Surrogate-model predictions for possibly hypothetical materials.

Calculations on TiN(001) on LaScO3(001) (orthorhombic perovskite structure) with ML-r²SCAN+rVV10 (remark: this method failed a lab check) yield a separation work of 1.3 J/m2.
Calculations on Ag1 N1 Ta2 (P4/nmm, No. 129) with ML-r2SCAN meta-GGA yield a bulk resistivity at room temperature of 28 μΩ cm.